Machine-learning estimates, not calculations

We ran estimated r2SCAN+rVV10 on the Pb3O4(100) [Pbam]/HfO2(11-1) [P21/c] interface and found that its work of separation is 1.14 J m⁻².
When the NiO(100) [Fm-3m]/ZnO(10-10) [P63mc] interface is calculated with estimated r2SCAN+rVV10, the work of separation is 1.21 J m⁻².
When the MgAl2C2(10-11) [P-3m1]/Tm2O2S(0001) [P-3m1] interface is calculated with estimated r2SCAN+rVV10, the work of separation is 1.55 J m⁻².
We ran estimated r2SCAN+rVV10 on the PtSn2(111) [Fm-3m]/YP(100) [Fm-3m] interface and found that its work of separation is 0.97 J m⁻².
We ran estimated r2SCAN+rVV10 on the BaMoO3(100) [Pm-3m]/Ba2PdF6(100) [Cmce] interface (remark: this method failed a lab check: work of separation) and found that its work of separation is 1.51 J m⁻².
When the MoS2(0001) [R3m]/BiAlO3(11-20) [R3c] interface is calculated with estimated r2SCAN+rVV10, the work of separation is 0.41 J m⁻².
When the Ni2In3(10-10) [P-3m1]/PtCoO2(0001) [R-3m] interface is calculated with estimated r2SCAN+rVV10, the work of separation is 4.33 J m⁻².
We ran estimated r2SCAN+rVV10 on Pm-3n Mo3Ga(110) on Fm-3m Cu(110) and found that its work of separation is 4.1 J m⁻².
We ran estimated r2SCAN+rVV10 on the MoC(10-10) [P-6m2]/Na(110) [Im-3m] interface and found that its work of separation is 1.76 J m⁻².
We ran estimated r2SCAN+rVV10 on Pb(111) on TiAl-ended Ti3AlN(001) (antiperovskite structure) (remark: this method has passed no lab check, and failed one on pairs that react) and found that its work of separation is 1.64 J m⁻².
We ran estimated r2SCAN+rVV10 on the LaNbO4(22-1) [C2/c]/ZnWO4(110) [P2/c] interface and found that its work of separation is 1.21 J m⁻².
We ran estimated r2SCAN+rVV10 on the Pd4S(001) [P-421c]/Ni(100) [Fm-3m] interface and found that its work of separation is 3.65 J m⁻².